La3AlZnGa (P4/mmm) by ML-r2SCAN => ρλ product along the best axis 19 ×10⁻¹⁶ Ω m²
Zr6Ti3P2PdN3 (I4/mcm) by ML-r2SCAN => ρλ product along the best axis 18 ×10⁻¹⁶ Ω m²
ScTi2Zn6 (P6/mmm) by ML-r2SCAN => ρλ product along the best axis 10 ×10⁻¹⁶ Ω m²
Ca3Hf4IrPdPt3Rh4 (Pm) by ML-r2SCAN => ρλ product along the best axis 17 ×10⁻¹⁶ Ω m²
Tl2NiBiIr6 (R3) by ML-r2SCAN => ρλ product along the best axis 19 ×10⁻¹⁶ Ω m²
AuSi2 (P4/mmm) by ML-r2SCAN => ρλ product along the best axis 12 ×10⁻¹⁶ Ω m²
U3Hf4P8 (R-3m) by ML-r2SCAN => ρλ product along the best axis 23 ×10⁻¹⁶ Ω m²
Ca3RuC3 (P4mm) by ML-r2SCAN => ρλ product along the best axis 34 ×10⁻¹⁶ Ω m²